Estimated by a model fitted to DFT

Compound	Symmetry	Case	Method	Remark	(0/-) acceptor level above the valence band [eV]
monoclinic HfO2	P21/c	Mo on Hf's site next to interstitial O	estimated HSE06	shallow levels aren't counted	3.1